# Estimates from a network trained on simulations (not simulated directly)

Rh(001) on MgAl2O4(001) (spinel structure) / ML-r2SCAN+rVV10 with HSE06 band edges / Ec − EF at the interface: 3.58 eV
Os(0001)–BaO(110) interface / ML-r2SCAN+rVV10 with HSE06 band edges / Ec − EF at the interface: 0.90 eV